Learned estimates of DFT results (not first-principles results).

BaNa2O [#129], (100) surface plane / ML-RPBE / ΔE_C (RPBE) 3.96 eV
CuNi2CrO6 [R-3m], (0001) surface / ML-RPBE / ΔE_C (RPBE) 3.63 eV
ScSb3In2 [#164], (0001) surface plane / ML-RPBE / ΔE_H (RPBE) 0.45 eV
In2Mn2Sc [#59], (101) surface plane / ML-DFT (r2SCAN) / r2SCAN E_ad(H2O) -0.90 eV
FeNi2BiO6 [#146], (10-11) surface plane / ML-RPBE / ΔE_H (RPBE) -1.49 eV
Al3ZrN4 [#166], (01-18) surface plane / ML-RPBE / ΔE_O (RPBE) -1.37 eV
Hf3Pt4Al7 [C2/m], (112) surface / an ML model of the study of adsorption in HSE06+D4 (starting from r2SCAN's structures) / E_ads of CO (HSE06+D4) -2.09 eV
Au5Co15N4 [#164], (10-12) surface plane / ML-DFT (r2SCAN) / E_ads(C) from r2SCAN 2.10 eV